Estimated by a model fitted to DFT

estimated HSE06 run on α-Al2O3, sodium in place of one aluminum atom paired with an yttrium atom occupying an aluminum site finished: binding energy (positive if they attract) (Na_Al(+1) + Y_Al(+1) → Na_Al–Y_Al(+2)) = 0.42 eV
ML-HSE06 run on wurtzite ZnO, Hf on Zn's site next to N on O's site finished: neutral-state association energy = 2.59 eV